{"formula": "yttrium gold oxide YAuO3", "sg": "R-3, rhombohedral", "xc": "ML-r²SCAN", "remark": "without LO-TO splitting", "highest zone-center phonon frequency [cm-1]": 632}
{"formula": "C14H19NO5S", "sg": "P2_1, monoclinic", "xc": "ML-r²SCAN", "remark": "without LO-TO splitting", "highest zone-center phonon frequency [cm-1]": 3223}
{"formula": "Ba2SrAl8Ga4Pb3O24", "sg": "Imm2, orthorhombic", "xc": "ML-r²SCAN", "remark": "without LO-TO splitting", "highest zone-center phonon frequency [cm-1]": 940}
{"formula": "K3FeF6", "sg": "Pna21", "xc": "ML-r2SCAN+U", "remark": "without LO-TO splitting", "highest zone-center phonon frequency [cm-1]": 538}